Predictions of a model fitted to DFT (not calculations)

BaP2O6 (barium metaphosphate) (space group P6_3/mcm)
functional: ML-DFT-r2SCAN
electron effective mass in the ab plane: 0.58 mₑ

La6VGe2S14 (space group P3)
functional: ML-DFT-r2SCAN
electron effective mass in the ab plane: 2.55 mₑ